SbSeS glass (atomic ratio Sb:Se:S = 54:26:20) by ML-r²SCAN+rVV10 (remark: a learned potential made the glass) -> energy of formation -0.1 eV per atom
SiNOH glass (atomic ratio Si:N:O:H = 54:30:6:10, density 2.879 g/cm³) by ML-r²SCAN+rVV10 (remark: a learned potential made the glass) -> energy of formation -0.6 eV per atom
Si–Mg–O–N glass (34.5 at.% Si, 1.4 at.% Mg, 51.2 at.% O and 12.8 at.% N) by ML-r²SCAN+rVV10 (remark: a learned potential made the glass) -> energy of formation -2.5 eV per atom
amorphous S14Te86 by ML-r²SCAN+rVV10 (remark: a learned potential made the glass) -> energy of formation 0.1 eV per atom
Zn–Pb–O glass (43.5 at.% Zn, 6.5 at.% Pb and 50 at.% O) by ML-r²SCAN+rVV10 (remark: a learned potential made the glass) -> energy of formation -1.5 eV per atom
HfSbSe glass (atomic ratio Hf:Sb:Se = 57:4:39) by ML-r²SCAN+rVV10 (remark: a learned potential made the glass) -> energy of formation -0.9 eV per atom
Zn–Al–In–O glass (35.3 at.% Zn, 6.6 at.% Al, 5.2 at.% In and 52.9 at.% O) by ML-r²SCAN+rVV10 (remark: a learned potential made the glass) -> energy of formation -1.8 eV per atom
amorphous Ti61Zr20Ta16Ba3 oxide by ML-r²SCAN+rVV10 (remark: a learned potential made the glass) -> energy of formation -3.3 eV per atom
B–Mg–Si–Al–O glass (26.9 at.% B, 5.2 at.% Mg, 4.4 at.% Si, 3.6 at.% Al and 59.8 at.% O) by ML-r²SCAN+rVV10 (remark: a learned potential made the glass) -> energy of formation -2.7 eV per atom
CoZrB glass (atomic ratio Co:Zr:B = 69:21:10) by ML-r2SCAN (remark: a learned potential made the glass) -> energy of formation -0.1 eV per atom
Hf–Pb–Al–O glass (18.5 at.% Hf, 11.2 at.% Pb, 8.9 at.% Al and 61.5 at.% O) by ML-r²SCAN+rVV10 (remark: a learned potential made the glass) -> energy of formation -3.0 eV per atom
Sn–W–Si–Al–O glass (26.5 at.% Sn, 2.6 at.% W, 2 at.% Si, 1.6 at.% Al and 67.3 at.% O) by ML-r²SCAN+rVV10 (remark: a learned potential made the glass) -> energy of formation -1.9 eV per atom
In–Sn–Al–O glass (19.7 at.% In, 11 at.% Sn, 7.2 at.% Al and 62.2 at.% O) by ML-r²SCAN+rVV10 (remark: a learned potential made the glass) -> energy of formation -2.0 eV per atom
HfAsTeSe glass (atomic ratio Hf:As:Te:Se = 3:3:4:90) by ML-r²SCAN+rVV10 (remark: a learned potential made the glass) -> energy of formation 0.0 eV per atom
FeGaB glass (atomic ratio Fe:Ga:B = 75:8:17) by ML-r2SCAN (remark: a learned potential made the glass) -> energy of formation 0.0 eV per atom
GaWBH glass (atomic ratio Ga:W:B:H = 49:27:8:16, density 3.016 g/cm³) by ML-r²SCAN+rVV10 (remark: a learned potential made the glass) -> energy of formation 0.3 eV per atom